Estimates, from a fitted model

# ML-estimated direct bandgap [eV]; ML-estimated thermal conductivity [W/(cm K)]; ML-estimated elastic modulus [GPa]; ML-estimated linear thermal expansivity [ppm/K]
Sc2(ZrN2)3 | 1.70 0.073 320 7.6
SbAg₄Se₄ | 1.31 0.00212 21 18
Mg₂GaSb₂ (#127) | 0.89 0.0220 55 15
CeRuS₄ | 1.04 0.0338 110 10
Cs₂AgHo(IBr₂)₂ | 3.96 0.00305 22 29
Mg0.9Ba0.1O | 6.19 0.064 230 12
Co₄O₃ | 1.77 0.073 140 12
Ag₂Bi₃I₄Br₇ | 2.20 0.00239 19 27